rhombohedral MgSnO$_3$ (10$\bar{1}$4) in No. 148, from the bulk band edges / ML-r2SCAN+U / ionization potential: 8.1 eV